a Pnnm Pd2B(101)/Pnma GeS(001) Schottky contact, coincidence cell 3 was studied in ML-r2SCAN+rVV10 with HSE06 band edges (remark: this method failed a lab check), where its electron barrier equals 1.19 eV.
Li3CaTaO5 (P-1, #2) was studied in ML-r2SCAN, where its shear modulus equals 60 GPa.
Within ML-r2SCAN with hybrid band edges, the amorphous Si0.6Pr0.4O1.8/single-layer MoS2 heterojunction (remark: a learned potential made the glass; this method failed a lab check; 4f levels left out) is found to have an electron barrier of 3.10 eV.
amorphous Ti61Ta22P17 oxide was studied in ML-r2SCAN (remark: a learned potential made the glass), where its static dielectric constant equals 19.5.